Surrogate-model predictions

Within estimated r²SCAN+rVV10, Pm-3m NbRh3(100) on Fm-3m NiSi2(111) is found to have a work of separation of 4.31 J/m².